Machine-learning estimates, not calculations

PdAs₂ (110) (Pa3̄) on a SrAs (101̄0) (P6̄2m) substrate; ML-estimated r2SCAN+rVV10 (remark: this method failed a lab check: work of separation); interface separation energy: 1.69 J/m2
Pt₂Si₃ (0001) (P6₃/mmc) on a La₂O₃ (0001) (P3̄m1) substrate; ML-estimated r2SCAN+rVV10 (remark: this method failed a lab check: work of separation); interface separation energy: 1.99 J/m2
MoO₂ (100) (P4₂/mnm) on a Pt₂Si (100) (I4/mmm) substrate; ML-estimated r2SCAN+rVV10; interface separation energy: 1.09 J/m2
Rh (100) (Fm3̄m) on a Zr₂Si (001) (I4/mcm) substrate; ML-estimated r2SCAN+rVV10; interface separation energy: 5.39 J/m2
Ir (111) in contact with sinoite-type Si₂N₂O (010); ML-estimated r2SCAN+rVV10 (remark: this method failed its lab check); work of interfacial separation per unit area: 2.32 J/m2
MgAu (100) (Pm3̄m) on a CaF₂ (111) (Fm3̄m) substrate; ML-estimated r2SCAN+rVV10 (remark: this method failed a lab check: work of separation); interface separation energy: 0.75 J/m2
Hf₃Ge₂ (100) (P4/mbm) on a NiSi₂ (110) (Fm3̄m) substrate; ML-estimated r2SCAN+rVV10; interface separation energy: 2.9 J/m2
Zr₂Ni (211) (I4/mcm) on an Ag (100) (Fm3̄m) substrate; ML-estimated r2SCAN+rVV10; interface separation energy: 2.8 J/m2
In(101) on YB6(111) (calcium hexaboride structure); ML-estimated r2SCAN+rVV10 (remark: this method has passed no lab check, and failed one on pairs that react); work of interfacial separation per unit area: 0.93 J/m2
Be(0001) on Al-ended LiAlO2(101) (γ-LiAlO2 structure); ML-estimated r2SCAN+rVV10 (remark: this method failed a lab check: a work of adhesion's change between two substrates); work of interfacial separation per unit area: 1.12 J/m2
R-3c Al2O3(0001) on R-3m RbHoS2(0001); ML-estimated r2SCAN+rVV10; interface separation energy: 0.47 J/m2
NiGe (001) (Pnma) on a Na (110) (Im3̄m) substrate; ML-estimated r2SCAN+rVV10; interface separation energy: 1.33 J/m2
P63/mmc BN(0001) on P63/mmc Na3P(10-10); ML-estimated r2SCAN+rVV10; interface separation energy: 0.22 J/m2
Pm-3m TiRe(110) on I41/a AgTcO4(001); ML-estimated r2SCAN+rVV10 (remark: this method failed a lab check: work of separation); interface separation energy: 3.72 J/m2
Pm-3m TbZn(110) on C2/m CuAl(11-2); ML-estimated r2SCAN+rVV10; interface separation energy: 2.52 J/m2
I4/mcm Fe2B(001) on Pcca BiGaO3(100); ML-estimated r2SCAN+rVV10 (remark: this method failed a lab check: work of separation); interface separation energy: 2.15 J/m2
P63/mmc NiSb(10-10) on I4/mcm Mo2B(001); ML-estimated r2SCAN+rVV10; interface separation energy: 2.72 J/m2
TaRu (101) (P4/mmm) on a KNdS₂ (101̄4) (R3̄m) substrate; ML-estimated r2SCAN+rVV10 (remark: this method failed a lab check: work of separation); interface separation energy: 1.35 J/m2
BaPd (111) (Cmcm) on an YB₂ (101̄1) (P6/mmm) substrate; ML-estimated r2SCAN+rVV10; interface separation energy: 1.64 J/m2
Mo₃Si (111) (Pm3̄n) on a Sc₅Si₃ (0001) (P6₃/mcm) substrate; ML-estimated r2SCAN+rVV10; interface separation energy: 3.53 J/m2
BaWO₄ (101) (I4₁/a) on an Al₄C₃ (0001) (R3̄m) substrate; ML-estimated r2SCAN+rVV10; interface separation energy: 0.59 J/m2
C (0001) (P6₃/mmc) on a CaAgAs (101̄0) (P6̄2m) substrate; ML-estimated r2SCAN+rVV10 (remark: this method failed a lab check: work of separation); interface separation energy: 0.47 J/m2
Ta₅B₆ (010) (Cmmm) on a TaB (010) (Cmcm) substrate; ML-estimated r2SCAN+rVV10; interface separation energy: 7.93 J/m2
CuAlO₂ (011̄2) (R3̄m) on an Ag₃PO₄ (110) (P4̄3n) substrate; ML-estimated r2SCAN+rVV10; interface separation energy: 1.08 J/m2
Pb (001) in contact with fluorite-type CdF₂ (111); ML-estimated r2SCAN+rVV10 (remark: this method failed a lab check: a work of adhesion's change between two substrates); work of interfacial separation per unit area: 0.56 J/m2
TaN (101̄0) (P6̄m2) on a Ge (100) (Fd3̄m) substrate; ML-estimated r2SCAN+rVV10 (remark: this method failed a lab check: work of separation); interface separation energy: 1.6 J/m2
RaF₂ (111) (Fm3̄m) on a SnSe₂ (0001) (P3̄m1) substrate; ML-estimated r2SCAN+rVV10; interface separation energy: 1.06 J/m2
HfRu (110) (Pm3̄m) on a ThO₂ (110) (Fm3̄m) substrate; ML-estimated r2SCAN+rVV10 (remark: this method failed a lab check: work of separation); interface separation energy: 1.57 J/m2
Co₂FeSi (111) (Fm3̄m) on a 4H SiC (101̄0) substrate; ML-estimated r2SCAN+rVV10 (remark: this method failed a lab check: work of separation); interface separation energy: 4 J/m2
P21/c MoO2(10-1) on P-3m1 SrMg2Bi2(0001); ML-estimated r2SCAN+rVV10 (remark: this method failed a lab check: work of separation); interface separation energy: 1.09 J/m2
InBi (102) (P4/nmm) on a KAgO (101) (I4/mmm) substrate; ML-estimated r2SCAN+rVV10 (remark: this method failed a lab check: work of separation); interface separation energy: 0.56 J/m2
NbGe₂ (0001) (P6₂22) on a SmRh (111) (Pm3̄m) substrate; ML-estimated r2SCAN+rVV10; interface separation energy: 3.41 J/m2